| crystal | method | remark | ΔEc (second layer relative to the first layer) [eV] |
|---|---|---|---|
| Hg0.5Zn0.5S0.0625Se0.4375Te0.5–Hg0.4375Zn0.25Mg0.3125Se heterointerface, pseudomorphic on GaSb(001) | ML-HSE06+SOC | this method failed a lab check | -0.01 |
| In0.25Ga0.75As/Zn0.1875Cd0.8125S0.6875Se0.3125 on GaSb(001) | ML-HSE06+SOC | this method failed a lab check | 0.31 |
| In0.3125Ga0.6875As0.5625Sb0.4375–In0.1875Al0.1875Ga0.625As0.4375P0.5625 heterointerface, pseudomorphic on GaAs(001) | ML-HSE06+SOC | this method failed a lab check | 0.36 |
| Zn0.625Cd0.375Se0.5Te0.5–AlAs0.1875Sb0.8125 heterointerface, pseudomorphic on MgS0.1875Te0.8125(001) | ML-HSE06+SOC | this method failed a lab check | 0.54 |
| Al0.0625Ga0.9375As/Al0.75Ga0.25P on GaAs(001) | ML-HSE06+SOC | this method failed a lab check | -0.24 |
| Si0.4375Ge0.5625/Si0.46875Ge0.53125 on Ge(001) | ML-HSE06+SOC | this method failed a lab check | -0.04 |
| GaAs–Al0.25Ga0.75As0.625Sb0.375 heterointerface, pseudomorphic on GaSb(001) | ML-HSE06+SOC | this method failed a lab check | 0.43 |
| In0.125Al0.125Ga0.75As0.375Sb0.625/In0.5Al0.3125Ga0.1875As on InP(001) | ML-HSE06+SOC | this method failed a lab check | -0.30 |
| Si–Cd0.0625Mg0.9375S heterointerface, pseudomorphic on Si0.5Ge0.5(001) | ML-HSE06+SOC | this method failed a lab check | 0.69 |
| Al0.625Ga0.375As–AlAs0.3125P0.6875 heterointerface, pseudomorphic on GaAs(001) | ML-HSE06+SOC | this method failed a lab check | -0.52 |
| ZnTe–Zn0.5Cd0.1875Mg0.3125Te heterointerface, pseudomorphic on InAs(001) | ML-HSE06+SOC | this method failed a lab check | -0.10 |
| GaAs0.8125P0.1875–Al0.0625Ga0.9375As heterointerface, pseudomorphic on InP(001) | ML-HSE06+SOC | this method failed a lab check | -0.05 |